K2ZrTeO6 (space group R3) by ML-HSE06 hybrid DFT => static dielectric constant ε<sub>0</sub> 10.0
MnO(OH) (space group No. 9) by ML-r2SCAN+U, with HSE06's ε∞ => static dielectric constant ε<sub>0</sub> 10.0
Sr<sub>4</sub>HfTi<sub>3</sub>Ge<sub>4</sub>O<sub>20</sub> (space group No. 2) by ML-PBE0 => static dielectric constant ε<sub>0</sub> 23.7
RuSi<sub>4</sub>P<sub>5</sub> (space group No. 1) by ML-r2SCAN meta-GGA => static dielectric constant ε<sub>0</sub> 16.9
CaLaSiPS6 (space group Cc) by ML-r2SCAN meta-GGA => static dielectric constant ε<sub>0</sub> 10.7
Ba4Te3S (space group R-3m) by ML-r2SCAN and r2SCAN+rVV10 => static dielectric constant ε<sub>0</sub> 12.0
La<sub>3</sub>InO<sub>6</sub> (space group No. 14) by ML-r2SCAN meta-GGA => static dielectric constant ε<sub>0</sub> 28.4
NaDyO<sub>2</sub> (space group No. 12) by ML-r2SCAN meta-GGA => static dielectric constant ε<sub>0</sub> 13.7
CoVO<sub>4</sub> (space group No. 82) by ML-r2SCAN meta-GGA => static dielectric constant ε<sub>0</sub> 7.7
MgZnGe<sub>2</sub>P<sub>4</sub> (space group No. 82) by ML-HSEsol => static dielectric constant ε<sub>0</sub> 10.8
Mg<sub>2</sub>BiGaTe<sub>5</sub> (space group No. 36) by ML-r2SCAN and r2SCAN+rVV10 => static dielectric constant ε<sub>0</sub> 23.5
FrSrSb (space group No. 1) by ML-r2SCAN and r2SCAN+rVV10 => static dielectric constant ε<sub>0</sub> 12.1